Estimates for ideal, clean interfaces

Calculations on tetragonal FePt (100)/L12 ThRh3 (100) with ML-r2SCAN+rVV10 yield a W_sep of 4.8 J/m^2.
Calculations on hexagonal NaO (10-10)/MoSi2-type OsAl2 (101) with ML-r2SCAN+rVV10 yield a W_sep of 2.2 J/m^2.